Machine-learning estimates, not calculations

| Compound | Symmetry | Case | Theory | Result |
|---|---|---|---|---|
| polar orthorhombic HfO2 | - | single Ta atom replacing Hf paired with a single K atom replacing Hf at nearest-neighbour distance | ML-predicted HSE06 | stabilization energy of the pair in K_Hf(-3) + Ta_Hf(-5) → K_Hf–Ta_Hf(-8) -1.42 eV |
| 4H-SiC | P63mc | nearest-neighbor pair of a Ni_i interstitial and a V_C vacancy | ML-HSE06 | fixed-charge binding energy (q = -2) 2.56 eV |
| zinc-blende GaAs | - | single Sr atom replacing Ga next to the Cu-on-Ga substitution | ML-HSE06 | defect-pair binding energy for Cu_Ga(-1) + Sr_Ga(-1) → Cu_Ga–Sr_Ga(-2) 0.03 eV |
| bixbyite Y2O3 | - | La on Y's site next to Sc on Y's site | surrogate HSE06 | binding energy (positive if they attract) (Fermi level at the conduction band's bottom) 0.08 eV |
| 2H-WSe2 | - | complex of a single Ni interstitial and substitutional Ta on the W site at nearest-neighbour separation | ML-HSE06 | binding energy with the Fermi level at mid-gap 0.49 eV |
| cubic diamond (C) | - | substitutional Bi on the C site immediately neighbouring a single Sb atom replacing C | estimated HSE06 | equilibrium binding energy at the valence band's top -3.12 eV |
| alpha-quartz SiO2 | P3221 | Be on Si's site next to N on O's site | ML-estimated HSE06 | reaction energy gain for Be_Si(-2) + N_O(0) → Be_Si–N_O(-2) -0.03 eV |
| α-Al2O3 | - | Sr at an Al site next to interstitial O | surrogate HSE06 | binding energy (attraction positive) for Sr_Al(0) + O_i(+1) → Sr_Al–O_i(+1) 1.33 eV |
| zinc-blende CdTe | F-43m | vacant Cd site in the first coordination shell of Ti substituting for Cd | ML-predicted HSE06 | reaction energy gain for Ti_Cd(+2) + v_Cd(-2) → Ti_Cd–v_Cd(0) 1.19 eV |
| wurtzite ZnO | - | Mg on Zn's site next to interstitial Cl | ML-predicted HSE06 | binding energy (positive if they attract) (between neutral defects) 0.13 eV |
| cubic BN | - | F on N's site next to interstitial Na | surrogate HSE06 | charge-conserving binding energy for F_N(+1) + Na_i(+1) → F_N–Na_i(+2) -0.4 eV |
| Hf0.5Zr0.5O2 in hafnia's polar orthorhombic form, with Hf and Zr in alternate (001) planes | - | complex of a La atom occupying a Hf site and substitutional Sc on the Hf sublattice | surrogate HSE06 | binding energy with the Fermi level at the conduction band's bottom -0.12 eV |
| 2H-MoS2 | - | extra Ni atom between lattice sites paired with a single Ca atom replacing Mo at nearest-neighbour distance | ML-HSE06 | binding energy (positive if they attract) (between neutral defects) 1.61 eV |
| rock-salt MgO | - | complex of a cobalt interstitial and an extra, interstitial oxygen atom | ML-HSE06 | binding energy of the pair in charge state -1 1.46 eV |
| InGaZnO4 | P2/m | nearest-neighbor pair of Sb on the Zn site and Sb on the In site, an ordered alloy | ML-HSE06 | binding energy of the neutral pair -0.4 eV |
| diamond cubic Si | - | V_Si-Ni_i complex | ML-HSE06 | binding energy, neutral complex from neutral partners 1.33 eV |